These notes report only estimates from a machine-learned model of what the named methods would give, not calculations or measurements. Some random noise has been added.

The surrogate r²SCAN number for the interfacial segregation energy of the Ta_i defect where YB12 meets Si(110) (remark: an idealized interface) is about -2.3 eV.
For a single Li interstitial held at a dopant-vacancy complex of composition Be4V in Si (remark: all defects neutral), surrogate HSE06 gives the binding energy of the added interstitial as 1.54 eV.
As for the SbB3V cluster in silicon (remark: all defects neutral), the total cluster binding energy with surrogate HSE06 comes out at about 3.7 eV.
With surrogate HSE06, the complex binding energy for neutral defects (energy cost of separating the pair) for Li on Ce's site next to Ru on Ce's site in ceria (CeO2) (Fm-3m) is 0.26 eV.
In the surrogate HSE06 description of an extra Ag atom between lattice sites held at a single AlV defect in diamond cubic Si (Fd-3m) (remark: all defects neutral), the stepwise interstitial binding energy is about 3.8 eV.
If you need the relaxed work of adhesion for TaN(10-10) (tungsten carbide type) coated with Ag(001), with S at a coverage of 0.27 ML at the boundary (remark: this method has passed no lab check, and failed one on pairs that react), surrogate r²SCAN+rVV10 gives 1.02 J/m^2.
When a missing O atom next to a Ni substitutional on N in disilicon dinitride oxide (Cmc21, #36) is treated with surrogate HSE06, the binding energy of the complex (neutral defects, positive if bound) is 2.4 eV.
For the complex formed by a vanadium interstitial defect and substitutional P on the O site in HfSiO₄ (I4₁/amd, No. 141), the surrogate HSE06 Eb (neutral pair from neutral constituents, positive means attraction) is about 5.2 eV.
The surrogate r²SCAN functional places the relaxed work of separation for TiAl(101) on CrB-structured TaB(111) with an amount of Mg equivalent to 0.38 ML trapped beneath the film (remark: not checked against measurements) at about 1.57 J/m^2.
Surrogate HSE06 | a defect pair of Cd at the Si position and Mn at the Si position (CdSi–MnSi) in zinc-blende SiGe (F-43m, ordered alloy phase) | pairing energy (energy released on pairing) for neutral defects | 0.5 eV
For the trap binding energy (last interstitial only, all species neutral, positive if trapped) of a single Te3V defect in Si-I after capturing one Li atom in an interstitial position, surrogate HSE06 yields 0.9 eV.
For the Pd_Ga–As_N complex in gallium nitride, the pair binding energy for neutral pair from neutral constituents (positive = bound) at the surrogate HSE06 level of theory is 2.04 eV.
